Estimates for ideal, clean interfaces

Q: What does estimated r2SCAN+rVV10 give for the hexagonal Zr₅Al₃C(101̄0)/monoclinic Nb₂Se₃(101̄) interface?
A: The work of separation per unit area is 1.52 J m-2.

Task: estimate the estimated r2SCAN+rVV10 result for the orthorhombic MgB₇(010)/orthorhombic SrN₆(011) interface.
Answer: work of separation per unit area 1.89 J m-2